monoclinic Cs<sub>4</sub>SmGd<sub>2</sub>F<sub>13</sub> (No. 4) | ML-HSE06 (remark: 4f levels left out) | estimated band gap: 8.26 eV
monoclinic SrYAuSe<sub>3</sub> (No. 12) | ML-DD-RSH-CAM with spin-orbit coupling | estimated band gap: 1.13 eV
rhombohedral LiMg<sub>3</sub>Zn<sub>3</sub>GeAs<sub>3</sub>S<sub>12</sub> (No. 146) | ML-HSE06 | estimated band gap: 2.70 eV
monoclinic K<sub>2</sub>ScCrS<sub>4</sub> (No. 10) | ML-HSE06 | estimated band gap: 2.48 eV
triclinic CsCaAl<sub>2</sub>Si<sub>2</sub>I<sub>3</sub> (No. 2) | ML-DD-RSH-CAM with spin-orbit coupling | estimated band gap: 1.59 eV
monoclinic In<sub>2</sub>Cu<sub>4</sub>Te<sub>2</sub>AuS<sub>3</sub> (No. 9) | ML-HSE06 | estimated band gap: 0.00 eV
triclinic Ba<sub>2</sub>TeS (No. 2) | ML-HSE06 | estimated band gap: 2.47 eV
Zr2YRhBi2 (Pm) | ML-HSE06 | estimated band gap: 0.82 eV
monoclinic CuNiCr<sub>2</sub>O<sub>8</sub> (No. 12) | ML-HSE06 | estimated band gap: 2.47 eV
trigonal K<sub>3</sub>MoO<sub>5</sub> (No. 156) | ML-HSE06 | estimated band gap: 3.59 eV
orthorhombic CH<sub>5</sub>S<sub>5</sub>O (No. 43) | ML-HSE06 | estimated band gap: 3.91 eV
tetragonal Ca<sub>7</sub>Cu<sub>8</sub>ZnO<sub>16</sub> (No. 115) | ML-HSE06 | estimated band gap: 2.52 eV
monoclinic Hf<sub>2</sub>O<sub>3</sub>(OH)<sub>2</sub> (No. 14) | ML-HSE06 | estimated band gap: 6.07 eV
monoclinic H<sub>2</sub>WO<sub>2</sub>F<sub>4</sub> (No. 11) | ML-HSE06 | estimated band gap: 5.95 eV
monoclinic BaAgInSe<sub>3</sub> (No. 11) | ML-HSE06 | estimated band gap: 1.28 eV
orthorhombic Be<sub>2</sub>B<sub>2</sub>O<sub>5</sub> (No. 60) | ML-DD-RSH-CAM with spin-orbit coupling | estimated band gap: 11.12 eV
NaAlP2S6 (Fdd2) | ML-HSE06 | estimated band gap: 3.85 eV
Rb2BiCl5 (Pnma) | ML-DD-RSH-CAM with spin-orbit coupling | estimated band gap: 5.37 eV
BaCaCuF6 (P-31c) | ML-HSE06 | estimated band gap: 4.36 eV
trigonal AgNiIrF<sub>6</sub> (No. 163) | ML-HSE06 | estimated band gap: 3.63 eV
trigonal Si<sub>2</sub>Ge<sub>3</sub>C<sub>6</sub> (No. 157) | ML-HSE06 | estimated band gap: 2.27 eV
orthorhombic IrTiF<sub>5</sub> (No. 71) | ML-HSE06 | estimated band gap: 1.62 eV
RbNa2BiCl6 (R3) | ML-HSEsol | estimated band gap: 5.06 eV
K2CuP4O12 (P-1) | ML-HSE06 | estimated band gap: 4.63 eV
monoclinic Ho<sub>2</sub>MgTiO<sub>6</sub> (No. 14) | ML-HSE06 (remark: 4f levels left out) | estimated band gap: 5.09 eV
orthorhombic Al<sub>4</sub>FeWAu<sub>4</sub>O<sub>12</sub> (No. 63) | ML-HSE06 | estimated band gap: 0.99 eV
orthorhombic YPO<sub>4</sub> (No. 62) | ML-DD-r²SCANH with spin-orbit coupling | estimated band gap: 9.59 eV
CaCdVO3Te (P1) | ML-HSE06+D3 | estimated band gap: 1.51 eV
triclinic K<sub>2</sub>Zn<sub>4</sub>MnO<sub>4</sub>(ClO<sub>4</sub>)(OH)<sub>8</sub> (No. 2) | ML-GW (G₀W₀@HSE06) | estimated band gap: 3.85 eV
orthorhombic NdAlO<sub>3</sub> (No. 62) | ML-HSE06 (remark: 4f levels left out) | estimated band gap: 6.14 eV
tetragonal K<sub>2</sub>Sc<sub>3</sub>CdBr<sub>2</sub>F<sub>11</sub> (No. 115) | ML-HSE06 | estimated band gap: 5.03 eV
tetragonal SrGa<sub>2</sub>Al<sub>2</sub> (No. 139) | ML-HSE06 | estimated band gap: 0.00 eV